Machine-learning estimates for known or invented materials (not calculations)

* GaSc<sub>3</sub>CaO<sub>7</sub> in P6<sub>3</sub>/m, hexagonal: ML-DFT-r2SCAN bulk modulus K 149 GPa
* SnNa<sub>2</sub>Se<sub>2</sub>O in Cmc2<sub>1</sub>, orthorhombic: ML-DFT-r2SCAN bulk modulus K 27.3 GPa